Estimated by a model fitted to DFT

Q: What does ML-estimated r2SCAN+rVV10 give for Rh(111)/Ti-terminated Ti2GaC(0001) (remark: this method has passed no lab check, and failed one on pairs that react)?
A: The work of separation is 6 J/m2.

Task: estimate the ML-estimated r2SCAN+rVV10 result for hexagonal C(0001)/hexagonal WS2(0001) (remark: this method failed a lab check: work of separation).
Answer: work of separation 0.4 J/m2

Task: estimate the ML-estimated r2SCAN+rVV10 result for hexagonal Pt2Si3(0001)/orthorhombic HfTe5(010).
Answer: work of separation 0.8 J/m2

Q: What does ML-estimated r2SCAN+rVV10 give for body-centered cubic Mo(100)/hexagonal Ti2AlC(0001)?
A: The work of separation is 4.4 J/m2.

Q: What does ML-estimated r2SCAN+rVV10 give for B2 TbZn(100)/face-centered cubic Pd(110)?
A: The work of separation is 4.5 J/m2.

Task: estimate the ML-estimated r2SCAN+rVV10 result for cubic Laves phase NdPt2(110)/rhombohedral RbDyO2(10-14) (remark: this method failed a lab check: work of separation).
Answer: work of separation 1.4 J/m2

Task: estimate the ML-estimated r2SCAN+rVV10 result for Cd(0001)/quartz-type GeO2(0001) (remark: this method failed a lab check: a work of adhesion's change between two substrates).
Answer: work of separation 0.4 J/m2

Q: What does ML-estimated r2SCAN+rVV10 give for face-centered cubic Rh(100)/cubic TiN(100)?
A: The work of separation is 3 J/m2.

Task: estimate the ML-estimated r2SCAN+rVV10 result for monoclinic Pt5Se4(001)/rhombohedral NaScO2(10-14) (remark: this method failed a lab check: work of separation).
Answer: work of separation 0.5 J/m2

Task: estimate the ML-estimated r2SCAN+rVV10 result for orthorhombic Pd2B(110)/cubic GaN(110) (remark: this method failed a lab check: work of separation).
Answer: work of separation 1.7 J/m2

Q: What does ML-estimated r2SCAN+rVV10 give for cubic ThN(111)/orthorhombic WTe2(001)?
A: The work of separation is 1.8 J/m2.

Task: estimate the ML-estimated r2SCAN+rVV10 result for Fd-3m YPt2(110) on Pm-3m Cu3Au(100).
Answer: work of separation 3.2 J/m2

Q: What does ML-estimated r2SCAN+rVV10 give for Pmmn Ag3Sn(100) on P63/mmc Tl(10-11)?
A: The work of separation is 1.2 J/m2.

Task: estimate the ML-estimated r2SCAN+rVV10 result for tetragonal AgTaF6(001)/t-ZrO2(100).
Answer: work of separation 1 J/m2

Q: What does ML-estimated r2SCAN+rVV10 give for monoclinic Ga4GeO8(001)/chalcopyrite-type ZnSnSb2(110)?
A: The work of separation is 1.1 J/m2.

Task: estimate the ML-estimated r2SCAN+rVV10 result for P4/mbm Mo3B2(100) on Fm-3m PbSe(100) (remark: this method failed a lab check: work of separation).
Answer: work of separation 2.7 J/m2